Machine-learning estimates, not calculations

When Na replacing W next to an interstitial Na atom in 2H-WS$_2$ [P6$_3$/mmc] is calculated with estimated HSE06 hybrid DFT (remark: shallow levels aren't counted), the transition level above valence band (-1/-2) is 0.49 eV.
When N replacing Si next to a Si vacancy in zincblende SiGe (ordered alloy) is calculated with ML-HSE06 hybrid DFT, the binding energy (positive if they attract) (N_Si(+1) + v_Si(-1) → N_Si–v_Si(0)) is 0.78 eV.
We ran surrogate HSE06 hybrid DFT on Ba on In's site next to P on O's site in bixbyite In2O3 [Ia-3] (remark: shallow levels aren't counted) and found that its transition level above valence band (+4/+2) is 1.79 eV.
We ran ML-estimated HSE06 hybrid DFT on Te replacing P next to an interstitial C atom in zincblende InP [F$\bar{4}$3m] (remark: shallow levels aren't counted) and found that its transition level above valence band (+1/0) is 0.89 eV.
When Ag on Al's site next to Zn on Al's site in θ-Al2O3 [C2/m] is calculated with surrogate HSE06 hybrid DFT, the binding energy (positive if they attract) (Ag_Al(0) + Zn_Al(0) → Ag_Al–Zn_Al(0)) is 0.41 eV.
We ran ML-predicted HSE06 hybrid DFT on Ge replacing Al next to Se replacing N in 2H-AlN and found that its binding energy (positive if they attract) (Ge_Al(-1) + Se_N(+1) → Ge_Al–Se_N(0)) is 1.38 eV.
We ran surrogate HSE06 hybrid DFT on La replacing Sn next to Mo replacing Sn in alpha-SnO (remark: shallow levels aren't counted) and found that its transition level below conduction band (+1/0) is 0.04 eV.
We ran ML-predicted HSE06 hybrid DFT on Sc replacing Si next to an interstitial Be atom in low quartz (SiO$_2$) and found that its binding energy (positive if they attract) (between neutral defects) is 4.54 eV.
We ran ML-estimated HSE06 hybrid DFT on Te on Si's site next to interstitial H in 3C-SiC [F-43m] (remark: shallow levels aren't counted) and found that its transition level above valence band (+3/+1) is 0.67 eV.
When Si on O's site next to Zr on Hf's site in HfO2 [Pca21] is calculated with surrogate HSE06 hybrid DFT (remark: shallow levels aren't counted), the transition level above valence band (0/-1) is 3.35 eV.
We ran ML-HSE06 hybrid DFT on N on O's site next to interstitial F in hexagonal La2O3 [P-3m1] (remark: shallow levels aren't counted) and found that its transition level above valence band (+1/0) is 2.14 eV.
We ran ML-estimated HSE06 hybrid DFT on Ga replacing Si next to Zr replacing Si in hafnon (HfSiO$_4$) and found that its binding energy (positive if they attract) (Ga_Si(+1) + Zr_Si(+1) → Ga_Si–Zr_Si(+2)) is 0.13 eV.
When B replacing Mg next to P replacing O in B1 MgO is calculated with surrogate HSE06 hybrid DFT, the binding energy (positive if they attract) (B_Mg(+1) + P_O(0) → B_Mg–P_O(+1)) is 2.02 eV.
We ran ML-predicted HSE06 hybrid DFT on Ge on Si's site next to Pt on Si's site in diamond cubic Si [Fd-3m] and found that its binding energy (positive if they attract) (Ge_Si(0) + Pt_Si(+1) → Ge_Si–Pt_Si(+1)) is 0.06 eV.
When N replacing O next to Re replacing Zr in HfZrO$_4$ [Pc] (ordered alloy) is calculated with surrogate HSE06 hybrid DFT, the binding energy (positive if they attract) (between neutral defects) is 2.41 eV.
When Ga replacing B next to Sn replacing B in BN [F$\bar{4}$3m] is calculated with ML-estimated HSE06 hybrid DFT (remark: shallow levels aren't counted), the transition level above valence band (0/-1) is 5.08 eV.
When Be on Ga's site next to interstitial Ga in wurtzite GaN [P63mc] is calculated with ML-estimated HSE06 hybrid DFT (remark: shallow levels aren't counted), the transition level below conduction band (+2/0) is 0.26 eV.
We ran ML-HSE06 hybrid DFT on Al on Ga's site next to Cl on P's site in zinc-blende GaP [F-43m] and found that its binding energy (positive if they attract) (Al_Ga(0) + Cl_P(+2) → Al_Ga–Cl_P(+2)) is 0.15 eV.
When Ta on Mo's site next to Te on S's site in 2H-MoS2 [P63/mmc] is calculated with ML-estimated HSE06 hybrid DFT (remark: shallow levels aren't counted), the transition level above valence band (0/-1) is 0.24 eV.
We ran ML-estimated HSE06 hybrid DFT on Si replacing As next to Te replacing As in zincblende GaAs [F$\bar{4}$3m] and found that its binding energy (positive if they attract) (between neutral defects) is 1.63 eV.
When Ca replacing Ga next to an interstitial Mn atom in monoclinic Ga$_2$O$_3$ is calculated with ML-HSE06 hybrid DFT (remark: shallow levels aren't counted), the transition level above valence band (0/-1) is 3.98 eV.
When Re replacing Ti next to an O vacancy in antiferrodistortive SrTiO$_3$ is calculated with ML-predicted HSE06 hybrid DFT, the binding energy (positive if they attract) (Fermi level at mid-gap) is -0.13 eV.
When a substitutional B dopant next to a substitutional Lu dopant in diamond-cubic Ge [Fd$\bar{3}$m] is calculated with ML-estimated HSE06 hybrid DFT, the binding energy (positive if they attract) (B_Ge(-1) + Lu_Ge(+1) → B_Ge–Lu_Ge(0)) is 0.62 eV.
We ran ML-predicted HSE06 hybrid DFT on migration of the Sc$_\text{C}$–V$_\text{C}$ pair in diamond-cubic C [Fd$\bar{3}$m] (2- charge state) and found that its migration barrier is 8.57 eV.
When Fe replacing Ti next to Sn replacing Ti in rutile TiO$_2$ [P4$_2$/mnm] is calculated with surrogate HSE06 hybrid DFT, the binding energy (positive if they attract) (Fe_Ti(+1) + Sn_Ti(0) → Fe_Ti–Sn_Ti(+1)) is 0.01 eV.
We ran ML-estimated HSE06 hybrid DFT on K on In's site next to a vacancy of Ga in CuAu-I ordered InGaAs2 [P-4m2] (an ordered alloy) and found that its binding energy (positive if they attract) (K_In(0) + v_Ga(-1) + h⁺ → K_In–v_Ga(0)) is 1.34 eV.
When Ta$_\text{i}$ migration in zincblende ZnSe [F$\bar{4}$3m] (3+ charge state) is calculated with ML-HSE06 hybrid DFT, the migration barrier is 1.37 eV.
When C replacing O next to P replacing O in bixbyite Y$_2$O$_3$ is calculated with ML-HSE06 hybrid DFT (remark: shallow levels aren't counted), the transition level above valence band (-1/-3) is 4.57 eV.
We ran ML-predicted HSE06 hybrid DFT on P replacing W next to an interstitial Ni atom in 2H-WSe$_2$ [P6$_3$/mmc] (remark: shallow levels aren't counted) and found that its transition level above valence band (0/-1) is 1.21 eV.
When Zn$_\text{i}$ migration in cuprite Cu$_2$O [Pn$\bar{3}$m] (2+ charge state) is calculated with ML-predicted HSE06 hybrid DFT, the migration barrier is 0.33 eV.